* Ni3GeO6 (R3): ML-r2SCAN+U estimated volumetric deformation potential of the energy gap -0.93 eV